Machine-learning estimates, not calculations

formula; theory; remark; ideal work of separation [J/m^2]
Al(111) on a Ho(10-11) substrate; estimated r²SCAN+rVV10; -; 2.5
Fm-3m La(111) on P4/nmm Ta2Se(001); estimated r²SCAN+rVV10; -; 1.6
ZnTe(100) on an InP(100) substrate; estimated r²SCAN+rVV10; -; 1.6
Ho(0001) on a Hf3AlN(001) substrate; estimated r²SCAN+rVV10; -; 2.8
YPO4(100) on an InSe(0001) [P63/mmc] substrate; estimated r²SCAN+rVV10; -; 0.3
Re(0001) on a hexagonal NbN(10-10) substrate; estimated r²SCAN+rVV10; -; 3.4
SrGa4(112) on a TiAl(110) substrate; estimated r²SCAN+rVV10; -; 2.2
Pt(111) on an YbIn(111) substrate; estimated r²SCAN+rVV10; -; 3.5
I4/mmm BaO2(001) on Cmcm La3TaO7(100); estimated r²SCAN+rVV10; -; 0.7
Sn(101) on a LaOF(100) substrate; estimated r²SCAN+rVV10; this method failed a lab check: work of separation; 0.7
Ti2O(01-11) on a SiTe2(01-11) substrate; estimated r²SCAN+rVV10; -; 2.3
Mg(0001) on a ZnAs2(100) substrate; estimated r²SCAN+rVV10; this method failed a lab check: work of separation; 0.8
YB2(11-20) on a CuGaO2(01-12) substrate; estimated r²SCAN+rVV10; this method failed a lab check: work of separation; 1.4
La2TiO5(001) on a ZnTe(110) substrate; estimated r²SCAN+rVV10; -; 0.6
body-centered cubic W(110) on a MoGe2(001) substrate; estimated r²SCAN+rVV10; -; 4.3
NbO(100) on a GdInO3(10-10) substrate; estimated r²SCAN+rVV10; this method failed a lab check: work of separation; 2.5
Ni(110) on a SrGa4(112) substrate; estimated r²SCAN+rVV10; -; 3.2
Cu(111)/polar orthorhombic hafnia-structured ZrO2(110) interface; estimated r²SCAN+rVV10; this method failed a lab check: a work of adhesion's change between two substrates; 1.3
Ti3Ge(110) on a NbSi2(10-11) substrate; estimated r²SCAN+rVV10; -; 3.4
Ag2F(01-11) on a ScB12(110) substrate; estimated r²SCAN+rVV10; -; 2.6
HoRh(110) on a CaCl2(110) substrate; estimated r²SCAN+rVV10; this method failed a lab check: work of separation; 0.7
LiTl(100) on a zinc-blende BN(100) substrate; estimated r²SCAN+rVV10; this method failed a lab check: work of separation; 2.2
MnPt(001) on a Bi(0001) substrate; estimated r²SCAN+rVV10; -; 1.7
P63/mmc Ti3SiC2(0001) on Fd-3m LaRh2(110); estimated r²SCAN+rVV10; -; 4.8
Ni3Sn4(100) on a BaTe(100) substrate; estimated r²SCAN+rVV10; this method failed a lab check: work of separation; 1.1
CaZn2As2(0001) on a RbN3(100) substrate; estimated r²SCAN+rVV10; -; 0.5
Ti5Si3(10-10) on a BaMoO4(112) substrate; estimated r²SCAN+rVV10; this method failed a lab check: work of separation; 2
P6/mmm ZrB2(11-20) on Pm-3m HoTl(110); estimated r²SCAN+rVV10; -; 2.9
Cmcm TaB(010) on P63/mmc Hf(0001); estimated r²SCAN+rVV10; -; 5
NaF(100) on a CuRhO2(10-14) substrate; estimated r²SCAN+rVV10; -; 0.3
I4/mmm ZrH2(101) on I-42m Cu2HgGeS4(110); estimated r²SCAN+rVV10; this method failed a lab check: work of separation; 1.4
TiRu(110) on a Fe3Al2Si4(001) substrate; estimated r²SCAN+rVV10; -; 4.2